Surrogate-model predictions

Crystal & Method & Remark & W_sep [J/m2] \\
\hline
Cu (110)/PbTe (100) interface & ML-estimated r²SCAN+rVV10 & this method failed a lab check: work of separation & 1.36 \\
WC (101̄1)/Y₂BiO₂ (101) interface & ML-estimated r²SCAN+rVV10 & - & 2.31 \\
BaSiO₃ (001)/B₆O (0001) interface & ML-estimated r²SCAN+rVV10 & - & 1.42 \\
Cu (100)/trigonal GeO₂ (101̄1) interface & ML-estimated r²SCAN+rVV10 & this method failed a lab check: work of separation & 1.92 \\
MgAg (100)/ZrB₁₂ (100) interface & ML-estimated r²SCAN+rVV10 & - & 2.54 \\
ScSb (100)/CoGa₃ (001) interface & ML-estimated r²SCAN+rVV10 & - & 1.92 \\
Ta (100)/Li₂O (111) interface & ML-estimated r²SCAN+rVV10 & this method failed a lab check: work of separation & 1.05 \\
P63/mcm Nb5N6(0001) on P6/mmm HfB2(0001) & ML-estimated r²SCAN+rVV10 & - & 3.21 \\